Surrogate-model predictions

[ML-predicted HSE06] sphalerite ZnTe, Be_Zn-Cu_i pair (remark: shallow levels aren't counted): energy of the +1/-1 transition above the valence band top = 1.92 eV
[ML-predicted HSE06] alpha-Al2O3 [R-3c], complex of a F_O substitution and an extra, interstitial nitrogen atom: binding energy (Fermi level at mid-gap) = 1.1 eV
[estimated HSE06] β-Ga2O3, Ti on the Ga site beside an As atom occupying an O site (remark: shallow levels aren't counted): transition level below conduction band (0/-1) = 0.06 eV
[ML-estimated HSE06] zinc-blende ZnS, V_S-Cu_i pair (remark: shallow levels aren't counted): ε(+1/0) referenced to the valence band edge = 2.61 eV
[ML-HSE06] ZrSiO4 [I41/amd], Ca_Zr-P_Zr pair (remark: shallow levels aren't counted): location of ε(0/-1) above the valence band edge = 0.92 eV
[ML-predicted HSE06 hybrid DFT] 4H-SiC, pair made of interstitial Cu and vanadium incorporated on the Si sublattice (remark: shallow levels aren't counted): E(+/0) - E_VBM = 1.38 eV
[ML-HSE06] monoclinic ZrO2, one P atom in place of a host Zr atom directly beside La at a site normally held by Zr: binding energy (positive if they attract) (La_Zr(0) + P_Zr(+2) → La_Zr–P_Zr(+2)) = 0.79 eV
[estimated r2SCAN] ZnSe [F-43m], Ba interstitial in charge state +2, zinc-blende: migration barrier = 1.22 eV
[ML-predicted HSE06] zinc-blende SiGe [F-43m], nearest-neighbor pair of tin replacing a germanium atom and substitutional palladium on the germanium sublattice, an ordered alloy (remark: shallow levels aren't counted): E(0/-1) − E_VBM = 0.62 eV
[surrogate HSE06] zinc-blende GaAs [F-43m], N_As-Co_i pair: binding energy for E_F pinned at the conduction band's bottom = 0.16 eV
[surrogate HSE06] wurtzite AlN, Ca_Al-Na_Al complex (remark: shallow levels aren't counted): -1/-2 level below the conduction band minimum = 3.86 eV
[ML-predicted r2SCAN] monoclinic HfO2, mobile interstitial Co in the +1 charge state: migration barrier = 2.97 eV
[surrogate HSE06] α-quartz SiO2, P_Si substitutional defect with interstitial K as its nearest neighbour (remark: shallow levels aren't counted): position of the +2/0 level above the VBM = 4.36 eV
[ML-predicted HSE06] tetragonal SrTiO3, Fe on Ti's site next to La on Ti's site (remark: shallow levels aren't counted): 0/-1 level below the conduction band minimum = 2.48 eV
[ML-estimated HSE06] diamond, interstitial K atom and the P-on-C substitution side by side: Fermi-level-dependent binding energy at the valence band's top = -1.4 eV
[estimated r2SCAN] MgO [Fm-3m], La(Mg) diffusing via V(Mg) carrying total charge -1, rock-salt: migration barrier = 2.87 eV